Machine-learning estimates, not calculations

monoclinic ZrO2, Nb_int [+3]
functional: estimated r2SCAN
rate-limiting migration barrier: 2.36 eV

θ-Al2O3, Se on O moving with a neighbouring V_O in the -2 charge state
functional: estimated r2SCAN
energy barrier for diffusion (excluding formation): 4.61 eV

ZnSe, interstitial Pt atoms, q = 0, zinc-blende
functional: ML-predicted HSE06
rate-limiting migration barrier: 0.67 eV

NiSi (Pnma), manganese hopping via vacancies, orthorhombic, on Si's site, paired with a vacancy of Si
functional: estimated r2SCAN
migration enthalpy: 1.8 eV